Estimates, from a fitted model

Columns: ML-estimated band gap energy [eV]; ML-estimated Debye temperature Θ_D [K]; ML-estimated static dielectric constant ε(0); ML-estimated Young's modulus [GPa]; ML-estimated thermal conductivity [W m⁻¹ K⁻¹]
Li2ZrI2Cl4: 3.06 180 9.8 22.6 0.93
Sn0.8Ge0.2PbS2 (No. 62): 1.33 188 46.4 42.6 0.488
ScTa2PO5: 1.29 427 31.7 197 2.92
ScSiNaSe4: 2.00 214 12.0 38.1 1.32
Sc0.97Y0.03Ba2Cu3O6.1: 1.22 364 15.5 129 3.13
La2CdSe4: 1.92 202 16.1 59 1.25
GaAsSn0.92Ge0.08O4: 3.12 320 11.2 78 2.40
Y2Se3: 2.22 246 14.2 66 2.59
In4Fe(SbS5)2: 1.24 238 30.1 51 1.06
Na0.7Li0.3SnAs: 0.67 223 18.5 45.3 1.63
BaSn0.3Ge0.7S2: 2.30 214 14.8 45.9 0.80
Zr0.072Ga0.635Cu0.665Ge0.288S2: 2.25 312 9.7 72 1.57
Pr2FSe2: 1.27 254 15.8 92 4.05
CsCeCuSe3: 1.41 172 12.2 35.9 0.99
Cu2.03Zn1.04Sn0.132Ge0.528Si0.31Se4: 1.45 265 11.3 73 2.04
Rb2HgBr2N2O12 (Pnnm): 3.90 198 7.3 26.7 0.73